These calculated values have been blurred a little, so none is exact

3C-SiC (F-43m), (N<sub>C</sub> + V<sub>C</sub>) complex by approximate HSE -> E<sub>b</sub> ((N<sub>C</sub>–V<sub>C</sub>)<sup>-</sup> from N<sub>C</sub><sup>+</sup> + V<sub>C</sub><sup>0</sup> + 2 e⁻, positive = bound) 0.38 eV
m-HfO<sub>2</sub>, (Nb<sub>Hf</sub> + Zr<sub>Hf</sub>) complex by approximate HSE -> E<sub>b</sub> ((Nb<sub>Hf</sub>–Zr<sub>Hf</sub>)<sup>-</sup> from Nb<sub>Hf</sub><sup>-</sup> + Zr<sub>Hf</sub><sup>0</sup>, positive = bound) -0.42 eV
bixbyite In<sub>2</sub>O<sub>3</sub> (Ia-3), (Ti<sub>In</sub> + V<sub>O</sub>) complex by approximate HSE -> E<sub>b</sub> ((Ti<sub>In</sub>–V<sub>O</sub>)<sup>+</sup> from Ti<sub>In</sub><sup>+</sup> + V<sub>O</sub><sup>+</sup> + e⁻, positive = bound) -0.15 eV
diamond cubic Si (Fd-3m), Bi on Si's site next to Sb on Si's site by approximate HSE -> E<sub>b</sub> ((Bi<sub>Si</sub>–Sb<sub>Si</sub>)<sup>0</sup> from Bi<sub>Si</sub><sup>0</sup> + Sb<sub>Si</sub><sup>+</sup> + e⁻, positive = bound) -0.13 eV